The following values are all machine-learning estimates of the named functional's results, rather than calculations or measurements. Some random noise has been added.

We consider an interface between TiSi2 and SiGe(110) containing Ga at a site normally held by Si (remark: an idealized interface), for which the ML-predicted r2SCAN interface segregation energy is -0.5 eV.
Going by ML-predicted r2SCAN, the dopant segregation energy (best interface site relative to the semiconductor interior, negative if the interface is preferred) for an interface between amorphous ErLaO3 and Si(001) containing Sb substituting for Si (remark: an idealized interface; a learned potential made the glass) should be -0.03 eV.
Density functional theory with ML-predicted r2SCAN puts the dopant segregation energy (best interface site relative to the semiconductor interior, negative if the interface is preferred) for substitutional S on the Ge site at the Ge(001) face beneath a layer of Zr3Au (remark: an idealized interface) at -3.37 eV.
Evaluating the segregation energy (minimum dopant energy over interface sites minus its energy within the semiconductor) for one S atom in an interstitial position at the junction of Ca5Si3 and Ge(001) (remark: an idealized interface) with ML-predicted r2SCAN gives -4.8 eV.
The best-site segregation energy for the EuSi2 (ThSi2 type)/SiGe(001) interface with interstitial F (remark: an idealized interface), according to ML-predicted r2SCAN, is about -3.1 eV.
In the case of a single Na interstitial in the interfacial region of Ti2AlN/Si(001) (remark: an idealized interface), the segregation energy (best interface site versus semiconductor bulk, negative values favour pile-up) from ML-predicted r2SCAN is -1.2 eV.
With ML-predicted r2SCAN, the minimum segregation energy (interface minus semiconductor interior, at the most favourable site) for the YRh2/Si(001) interface with an interstitial Al atom (remark: an idealized interface) is -2.9 eV.
The value we adopt for the ML-predicted r2SCAN segregation energy (best interface site versus semiconductor bulk, negative values favour pile-up) of vanadium at an interstitial site at the interface between Zr5Ge3 and SiGe(110) (remark: an idealized interface) is -1.4 eV.
